Output of a DFT surrogate for possibly hypothetical materials (not first-principles results).

Within ML-r2SCAN, Ac<sub>4</sub>Al<sub>3</sub>CrO<sub>12</sub> (space group No. 123) is found to have a largest local moment of 2.38 μ_B. Within ML-r2SCAN, Ti<sub>4</sub>CuSi<sub>4</sub> (space group No. 12) is found to have an imaginary part of the interband dielectric function at 3 eV of 13.4. Within ML-r2SCAN+rVV10, Y<sub>2</sub>MnBGe (space group No. 65) is found to have a net magnetization of 0.000 μ_B/atom. Within ML-r2SCAN, Ac<sub>3</sub>Ga<sub>4</sub>Ni<sub>6</sub> (space group No. 164) is found to have a theoretical density of 8.75 g/cm^3. Within ML-r2SCAN + spin-orbit coupling, K<sub>2</sub>Li<sub>2</sub>ZrS<sub>4</sub> (space group No. 36) is found to have a r2SCAN E<sub>g</sub> w/ SOC of 2.54 eV. Within ML-r2SCAN+U, Rb<sub>3</sub>La<sub>2</sub>CeO<sub>6</sub> (space group No. 12) is found to have a volume magnetization μ<sub>0M</sub> of 0.053 T. NdNiSi (space group P4/nmm) was studied in ML-r2SCAN, where its mean imaginary dielectric constant ε₂ due to interband transitions at wavelengths of 800 to 2500 nm equals 26.1. BaSr<sub>4</sub>O<sub>5</sub> (space group No. 139) was studied in ML-r2SCAN+rVV10, where its vibrational free energy F<sub>vib</sub> at T = 50 K equals 38.8 meV atom⁻¹.